{"formula": "Ta3La on amorphous Al2O3", "xc": "ML-r²SCAN", "remark": "a learned potential made the glass", "unrelaxed work of separation [J/m^2]": 2.34}
{"formula": "Ga3PtCu2Ge4", "sg": "P-4m2", "xc": "ML-r²SCAN", "estimated band gap [eV]": 0.00}
{"formula": "SnGa3N2", "sg": "P63/mmc", "xc": "ML-r²SCAN", "shear modulus μ [GPa]": 48.3}
{"formula": "Sr16TeSe7S8", "sg": "R-3m", "case": "at 300 K", "xc": "ML-r²SCAN+rVV10", "isotopically pure lattice thermal conductivity [W/m·K]": 5.5}
{"formula": "largely disordered Tl/a-HfO2 stack", "xc": "ML-r²SCAN", "remark": "a learned potential made the glass; this method failed a lab check", "effective workfunction Φ_eff [eV]": 3.89}
{"formula": "NiCoGe2", "sg": "Pmc21", "case": "(100) surface", "xc": "ML-r²SCAN", "surface energy [J/m^2]": 1.79}
{"formula": "ditantalum pentoxide", "sg": "Pmmn", "case": "(001) surface, from the bulk band edges", "xc": "ML-HSE06", "ionization potential [eV]": 9.11}
{"formula": "Hf0.79Sr0.21O1.79 glass", "xc": "ML-r²SCAN+rVV10", "remark": "a learned potential made the glass", "E [GPa]": 120}
{"formula": "Fm-3m YB12(100) deposited on Pnma MoO3(100)", "xc": "ML-r²SCAN+rVV10", "remark": "this method failed a lab check", "ideal work of separation [J/m^2]": 2.03}
{"formula": "yttrium selenide fluoride", "sg": "Cmcm", "case": "antisite F on the Se sublattice", "xc": "ML-HSE06", "remark": "further charges may be stable", "ε(+/0) − E_v [eV]": 2.96}
{"formula": "InAlSb (In fraction 0.1875)/Cd0.6875Mg0.3125S0.75Te0.25 interface, pseudomorphic on InAs0.6875Sb0.3125(001)", "xc": "ML-HSE06 with spin–orbit coupling", "remark": "this method failed a lab check", "conduction band offset of the second layer with respect to the first layer [eV]": -0.94}
{"formula": "Pd3SrSb2", "sg": "C2/m", "case": "(20-1) surface", "xc": "ML-r²SCAN", "WF [eV]": 2.89}
{"formula": "Ga6RbGeC2", "sg": "Ima2", "case": "(013) surface", "xc": "ML-r²SCAN+rVV10", "WF [eV]": 3.51}
{"formula": "Zr3GeO8", "sg": "R-3m", "xc": "ML-r²SCAN", "shear modulus μ [GPa]": 81}
{"formula": "amorphous Mg79Sn14Al7 oxide", "xc": "ML-r²SCAN+rVV10", "remark": "a learned potential made the glass", "mass density [g cm⁻³]": 3.77}
{"formula": "Ir2TiO6", "sg": "C2/m", "case": "(101) surface", "xc": "ML-r²SCAN", "surface energy [J/m^2]": 1.39}